melt-quenched amorphous Zr21.6Ti16.3O34.8N27.3
functional: ML-r²SCAN+rVV10
remark: a learned potential made the glass
formation energy: -2.64 eV/atom

YNiAu in C2/m, (001) surface
functional: ML-r²SCAN
work function: 4.06 eV

ScC3N5 in P1, triclinic
functional: ML-r²SCAN+rVV10
predicted band gap: 1.21 eV

Ta24Ag3Te12S10 in C2/m, monoclinic
functional: ML-vdW-DF3-opt2
formation energy: -0.56 eV per atom

calcium fluoride (110)/beryllium selenide (100) interface, fit 2
functional: ML-r²SCAN+rVV10 with HSE06 band edges
valence offset (film less substrate): -5.53 eV

SnV4Te8 in R3m, rhombohedral
functional: ML-r²SCAN
plasma frequency: 1.09 eV

MoCu3 in P-1, triclinic
functional: ML-r²SCAN
bulk modulus: 186 GPa

PbHfGe2O7 in C2, monoclinic
functional: ML-r²SCAN
shear modulus: 53 GPa

melt-quenched amorphous Hf23.7Ga6.2Ti4.5O65.6
functional: ML-r²SCAN with HSE06's shift
remark: a learned potential made the glass; this method failed a lab check
predicted Tauc gap: 4.35 eV

Cr3Mn in P4/mmm, tetragonal, (113)-oriented surface
functional: ML-r²SCAN
work function: 3.98 eV

Ca2In8Fe2CoPd9 in Pmmm, orthorhombic
functional: ML-r²SCAN
formation energy: -0.46 eV per atom

V2Be3Zn in P6_3/mmc, hexagonal, (20-23)-oriented surface
functional: ML-RPBE
adsorption energy of H by RPBE: -0.83 eV